Surrogate-model predictions

The vacancy–S complex (V(In)–S(O)) in bixbyite In2O3 (Ia-3) was studied in ML-HSE06, where its pairing energy (S(O)^0 + V(In)^- ⇌ (S(O)-V(In))^-, energy released on pairing) equals 3.19 eV.
The W–Cl complex (W(Zr)–Cl(O)) in monoclinic ZrO2 (P21/c) was studied in ML-predicted HSE06, where its pairing energy (Cl(O)^0 + W(Zr)^- ⇌ (Cl(O)-W(Zr))^-, energy released on pairing) equals 0.91 eV.
Within surrogate HSE06, the vacancy–Mn complex (V(N)–Mn(Al)) in AlN is found to have a pairing energy (Fermi level at the conduction band minimum, energy released on pairing) of 0.86 eV.
Within ML-estimated HSE06, the Si–P complex (Si(Y)–P(O)) in cubic Y2O3 (Ia-3) is found to have a pairing energy (P(O)^- + Si(Y)^- ⇌ (P(O)-Si(Y))^2-, energy released on pairing) of 1.18 eV.
Within ML-estimated HSE06, the S–Ga complex (S(O)–Ga(O)) in quartz-type GeO2 is found to have a pairing energy (Ga(O)^3+ + S(O)^+ ⇌ (Ga(O)-S(O))^4+, energy released on pairing) of -0.08 eV.
Within surrogate HSE06, the Ni–Ag complex (Ni(i)–Ag(Si)) in Si is found to have a pairing energy (Fermi level at the conduction band minimum, energy released on pairing) of 0.87 eV.
Within ML-HSE06, the Be–Y complex (Be(i)–Y(Ca)) in cubic CaF2 is found to have a pairing energy (Y(Ca)^+ + Be(i)^2+ ⇌ (Y(Ca)-Be(i))^3+, energy released on pairing) of -0.9 eV.
Ni on Mo's site next to Sc on Mo's site in 2H-MoS2 (P63/mmc) was studied in estimated HSE06, where its pairing energy (Ni(Mo)^0 + Sc(Mo)^- + h⁺ ⇌ (Ni(Mo)-Sc(Mo))^0, energy released on pairing) equals 0.31 eV.
The vacancy–Be complex (V(O)–Be(Si)) in sinoite (Si2N2O) was studied in surrogate HSE06, where its pairing energy (neutral defects, energy released on pairing) equals 4.29 eV.
The As–Al complex (As(Hf)–Al(Hf)) in monoclinic HfO2 was studied in ML-estimated HSE06, where its pairing energy (Al(Hf)^+ + As(Hf)^+ ⇌ (Al(Hf)-As(Hf))^2+, energy released on pairing) equals 0.39 eV.
The vacancy–Cd complex (V(Ge)–Cd(Ge)) in zinc blende SiGe (chemically ordered alloy) was studied in ML-HSE06, where its pairing energy (Cd(Ge)^2- + V(Ge)^0 ⇌ (Cd(Ge)-V(Ge))^2-, energy released on pairing) equals 1 eV.
Ga on O's site next to Si on La's site in rhombohedral LaAlO3 (R-3c) was studied in ML-estimated HSE06, where its pairing energy (Ga(O)^5+ + Si(La)^+ ⇌ (Ga(O)-Si(La))^6+, energy released on pairing) equals 1.3 eV.
Within ML-estimated HSE06, Mn on Zn's site next to interstitial Mn in wurtzite ZnO (P63mc) is found to have a pairing energy (Mn(Zn)^0 + Mn(i)^+ ⇌ (Mn(Zn)-Mn(i))^+, energy released on pairing) of 0.78 eV.
The Ni–Cl complex (Ni(Al)–Cl(O)) in corundum (Al2O3) was studied in ML-predicted HSE06, where its pairing energy (Cl(O)^+ + Ni(Al)^+ ⇌ (Cl(O)-Ni(Al))^2+, energy released on pairing) equals 0.42 eV.
Bi on Ge's site next to interstitial O in diamond-cubic Ge (Fd-3m) was studied in ML-HSE06, where its pairing energy (Fermi level at the valence band maximum, energy released on pairing) equals 0.01 eV.
As on Si's site next to C on N's site in β-Si3N4 (P63/m) was studied in ML-HSE06, where its pairing energy (As(Si)^+ + C(N)^0 ⇌ (As(Si)-C(N))^+, energy released on pairing) equals 0.54 eV.
Within ML-HSE06, a pair made of a substitutional vanadium atom and a substitutional Ge atom in diamond (C) is found to have a pairing energy (Fermi level at the valence band maximum, energy released on pairing) of -0.8 eV.
The K–La complex (K(i)–La(Zr)) in HfZrO4 (Pc) (chemically ordered alloy) was studied in ML-predicted HSE06, where its pairing energy (Fermi level at the conduction band minimum, energy released on pairing) equals 0.27 eV.
Within estimated HSE06, F on O's site next to S on O's site in MgO (Fm-3m) is found to have a pairing energy (F(O)^+ + S(O)^0 ⇌ (F(O)-S(O))^+, energy released on pairing) of 0.15 eV.
The F–O complex (F(i)–O(As)) in GaAs was studied in ML-predicted HSE06, where its pairing energy (Fermi level at the conduction band minimum, energy released on pairing) equals 0.58 eV.
Within surrogate HSE06, Al on Si's site next to interstitial Li in 4H-SiC (P63mc) is found to have a pairing energy (Al(Si)^- + Li(i)^+ ⇌ (Al(Si)-Li(i))^0, energy released on pairing) of 0.76 eV.
Within estimated HSE06, the vacancy–As complex (V(Zn)–As(Zn)) in InGaZnO4 (P2/m) (chemically ordered alloy) is found to have a pairing energy (Fermi level at the valence band maximum, energy released on pairing) of -0.57 eV.
Within estimated HSE06, the Mo–C complex (Mo(Ga)–C(O)) in beta-Ga2O3 (C2/m) is found to have a pairing energy (C(O)^0 + Mo(Ga)^+ ⇌ (C(O)-Mo(Ga))^+, energy released on pairing) of 0.66 eV.
Within surrogate HSE06, the Ti–Re complex (Ti(B)–Re(B)) in hexagonal BN is found to have a pairing energy (Fermi level in the middle of the gap, energy released on pairing) of 1.1 eV.